Machine-learning estimates for known or invented materials (not simulated directly)

compound; symmetry; theory; predicted bandgap energy [eV]
Ni2TiLu4O9F6; Cmcm; ML-DFT-r2SCAN; 0.4
CrBa3Sb2O9; P-3m1; ML-r2SCAN+U; 0.0